Machine-learning estimates, not calculations

ML-predicted r2SCAN+rVV10 gives rhenium(0001) on top of B-terminated molybdenum diboride (0001) (remark: this method has passed no lab check, and failed one on pairs that react) an interface separation energy of 4.55 J/m².

ML-predicted r2SCAN+rVV10 gives HfRu(100) on neodymium oxide (0001) (remark: this method failed a lab check: work of separation) a work of separation per unit area of 2.03 J/m².

ML-predicted r2SCAN+rVV10 predicts that dimolybdenum carbide (111) on barium hexafluoronickelate(IV) (10-10) (remark: this method failed a lab check: work of separation) has a work of separation per unit area of 2.78 J/m².

ML-predicted r2SCAN+rVV10 predicts that Ce(111) on TiAl-ended Ti3AlC(111) (antiperovskite structure) (remark: this method has passed no lab check, and failed one on pairs that react) has an interface separation energy of 2.83 J/m².

ML-predicted r2SCAN+rVV10 gives Ti2GaN(0001) on hafnium monosilicide (210) a work of separation per unit area of 3.9 J/m².

ML-predicted r2SCAN+rVV10 gives lanthanum dihydride (110) on nickel(II) sulfide (02-21) a work of separation per unit area of 2.5 J/m².

ML-predicted r2SCAN+rVV10 predicts that C2221 Y3TaO7(100) on F-43m GaSb(110) has a work of separation per unit area of 0.59 J/m².

ML-predicted r2SCAN+rVV10 predicts that Mg(0001) on TiC(110) (rock salt structure) (remark: this method has passed no lab check, and failed one on pairs that react) has an interface separation energy of 2.9 J/m².

ML-predicted r2SCAN+rVV10 gives ScNi2(111) on niobium arsenide (103) a work of separation per unit area of 3.05 J/m².

ML-predicted r2SCAN+rVV10 predicts that gold(001) on top of rutile-structured germanium dioxide (110) (remark: this method failed a lab check: a work of adhesion's change between two substrates) has an interface separation energy of 0.76 J/m².

ML-predicted r2SCAN+rVV10 predicts that trinickel diselenide (11-20) on iron palladium (101) has a work of separation per unit area of 2.99 J/m².

ML-predicted r2SCAN+rVV10 predicts that nickel germanide (001) on titanium monoxide (201) has a work of separation per unit area of 2.57 J/m².

ML-predicted r2SCAN+rVV10 predicts that nickel(100) on vanadium diboride (10-11) has a work of separation per unit area of 4.3 J/m².

ML-predicted r2SCAN+rVV10 gives molybdenum(110) on molybdenum digermanide (101) a work of separation per unit area of 3.94 J/m².

ML-predicted r2SCAN+rVV10 predicts that Nb3Si2(111) on calcium oxide (100) (remark: this method failed a lab check: work of separation) has a work of separation per unit area of 1.08 J/m².

ML-predicted r2SCAN+rVV10 gives lithium(110) on dititanium nitride (111) a work of separation per unit area of 1.95 J/m².

ML-predicted r2SCAN+rVV10 predicts that titanium monoselenide (10-10) on Ag2SiS3(001) (remark: this method failed a lab check: work of separation) has a work of separation per unit area of 0.63 J/m².

ML-predicted r2SCAN+rVV10 gives Cu3Au(111) on top of Sc-terminated scandium diboride (0001) (remark: this method has passed no lab check, and failed one on pairs that react) an interface separation energy of 3.43 J/m².

ML-predicted r2SCAN+rVV10 predicts that Ti6Ge5(011) on RbNdSe2(0001) (remark: this method failed a lab check: work of separation) has a work of separation per unit area of 0.38 J/m².

ML-predicted r2SCAN+rVV10 gives Ti5Al2C3(0001) on zirconium pentatelluride (010) a work of separation per unit area of 2.32 J/m².

ML-predicted r2SCAN+rVV10 predicts that Fm-3m Ir(111) on C2/m CoGe(110) has a work of separation per unit area of 4.25 J/m².

ML-predicted r2SCAN+rVV10 gives Pmc21 InGaN2(100) [wurtzite (11-20)] on F-43m CuI(110) a work of separation per unit area of 0.82 J/m².

ML-predicted r2SCAN+rVV10 predicts that platinum(001) on top of titanium monoboride (210) (remark: this method has passed no lab check, and failed one on pairs that react) has an interface separation energy of 5.36 J/m².

ML-predicted r2SCAN+rVV10 gives tetragonal yttrium disilicide (101) on Ag3Sn(001) a work of separation per unit area of 1.68 J/m².

ML-predicted r2SCAN+rVV10 gives SrNbO3(100) on K2HgO2(001) (remark: this method failed a lab check: work of separation) a work of separation per unit area of 0.63 J/m².

ML-predicted r2SCAN+rVV10 gives hexagonal zinc sulfide (0001)A [4H polytype] on germanium selenide (100) a work of separation per unit area of 0.27 J/m².

ML-predicted r2SCAN+rVV10 gives lanthanum monosulfide (100) on lead chloride (100) (remark: this method failed a lab check: work of separation) a work of separation per unit area of 0.82 J/m².

ML-predicted r2SCAN+rVV10 predicts that I4/mmm SrGa4(101) on Pm-3m HfIr3(100) has a work of separation per unit area of 4.28 J/m².

ML-predicted r2SCAN+rVV10 gives P4/mbm Ta3B2(100) on F-43m BN(110) (remark: this method failed a lab check: work of separation) a work of separation per unit area of 2.16 J/m².

ML-predicted r2SCAN+rVV10 predicts that gallium antimonide (110) on Sr3P4(110) has a work of separation per unit area of 0.81 J/m².

ML-predicted r2SCAN+rVV10 gives ruthenium diboride (001) on ScNi2(110) a work of separation per unit area of 4.74 J/m².

ML-predicted r2SCAN+rVV10 predicts that hexagonal carbon(0001) on NbGa3(112) has a work of separation per unit area of 0.26 J/m².